interface of In0.0625Al0.1875Ga0.75As with Cd0.625Zn0.375S on a (001) GaAs substrate / ML-HSE06 with spin–orbit coupling (remark: this method failed a lab check) / conduction band lineup (Zn0.375Cd0.625S measured from In0.0625Al0.1875Ga0.75As) -0.44 eV